A fitted model's guesses for possibly hypothetical materials:

ML-r2SCAN, from the Fermi surface predicts that Ni₂Zr₄O in Fd3̄m has a mean plasma frequency of 1.74 eV.

ML-r2SCAN, from the Fermi surface gives Co₇Fe in Fm3̄m a mean plasma frequency of 7.06 eV.